Estimated by a model fitted to DFT

| Compound | Case | Functional | Remark | Thermodynamic charge transition level (0/-1) from the valence band [eV] |
|---|---|---|---|---|
| ferroelectric orthorhombic HfO2 | first-neighbour pair formed by a single Hf vacancy and an empty Hf lattice site | ML-estimated HSE06 | shallow levels aren't counted | 1.62 |